ML-r²SCAN+rVV10 gives Te3MoSe5 [P3m1] a Young's modulus of 40.7 GPa.
ML-DFT-r2SCAN gives Zr5CSn2 [Pbam] a minimum unscreened plasma energy over polarizations of 1.99 eV.
ML-DFT-HSE06 predicts that V9BiSe3I23Br [P-1] has a reflectivity below the band gap of 0.176.
ML-r²SCAN+SOC gives GeB3 [Imma] a spin splitting of the valence band of 0.00 meV.
ML-DFT-r2SCAN gives PtInGa2 [Immm] a R(650 nm) of 63.8 %.
ML-DFT-r2SCAN predicts that Zr3TiMn4Cu2Pt14 [P4/mmm] has a ΔEf with SOC of -0.82 eV atom⁻¹.
ML-r²SCAN+U predicts that Sr2RuSnO6 [I4/mmm] has a predicted hydrostatic deformation potential of the gap (dE_g/dlnV) of 0.41 eV.
ML-r²SCAN+U gives Ca2PdOsO6 [P21/c] an elastic modulus c44 of 70.1 GPa.